Learned estimates of DFT results (not calculations)

crystal; symmetry; case; functional; lattice component of thermal diffusivity [mm²/s]
Ca2PdSn2O8; C2/m; at 300 K; ML-r²SCAN; 5.4
NaSr₃Be₃(BO₃)₃F₄; No. 160; at 300 K; ML-r²SCAN; 0.66
In₂NiMnO₆; No. 146; at 300 K; ML-r²SCAN+U; 3.26
AcYV₂O₈; No. 119; at 300 K; ML-r²SCAN; 2.24
MgP₂O₆; No. 15; at 300 K; ML-r²SCAN+U; 2.32
Ba₂OsO₆; No. 225; at 300 K; ML-r²SCAN; 1.23
ordered Mg₀.₂₅Zn₀.₇₅HfO₃; No. 148; at 300 K; ML-r²SCAN; 1.59
Tl₄TiSe₄; No. 121; at 300 K; ML-r²SCAN; 0.280
Ba₆Mg₇H₂₆; No. 71; at 300 K; ML-r²SCAN; 2.07
ordered Na₁.₅Cs₁.₅CrF₆; No. 230; at 300 K; ML-r²SCAN+U; 0.42
Ag₅Nb₈O₂₄; No. 1; at 300 K; ML-r²SCAN; 0.66
BeAlSb3; Pnna; at 300 K; ML-r²SCAN; 7.8
La2SeS3; C2/m; at 300 K; ML-r²SCAN+rVV10; 1.97
CaEu₃(CO₃)₄; No. 155; at 300 K; ML-r²SCAN; 0.56
CdGeSb4Se12; P1; at 300 K; ML-r²SCAN; 0.381
ordered Ge₀.₅Sn₀.₂₅Si₀.₂₅N; No. 82; at 300 K; ML-r²SCAN; 9.4
carrollite (CuCo₂S₄); -; at 300 K; ML-r²SCAN; 7.5
Sm₂SiSe; No. 122; at 300 K; ML-r²SCAN; 8.0
ordered Hf₀.₅Zr₀.₅RhSb; No. 160; at 300 K; ML-r²SCAN; 7.6
ordered MgSnSb₁.₅P₀.₅; No. 26; at 300 K; ML-r²SCAN+rVV10; 5.6
Sm₇Ti₄Cu₄BiO₂₄; No. 14; at 300 K; ML-r²SCAN+U; 0.90
YInS₃; No. 62; at 300 K; ML-r²SCAN+rVV10; 0.81
HfZrPC₃N₃; No. 164; at 300 K; ML-r²SCAN; 3.09
Cu3F8; P21/c; at 300 K; ML-r²SCAN; 0.74
CaZnV₂O₇; No. 2; at 300 K; ML-r²SCAN+U; 0.88
SrMn₂(P₂O₇)₂; No. 2; at 300 K; ML-r²SCAN+U; 1.27
K₆AlGe₃F₂₁; No. 56; at 300 K; ML-r²SCAN; 0.292
CsLiZnSe₂; No. 119; at 300 K; ML-r²SCAN; 1.43
YbBr₃; No. 12; at 300 K; ML-r²SCAN+rVV10; 0.96
Sr₄GeSe₅; No. 79; at 300 K; ML-r²SCAN+rVV10; 0.99
Zn2Ti7O16; R-3; at 300 K; ML-r²SCAN; 1.15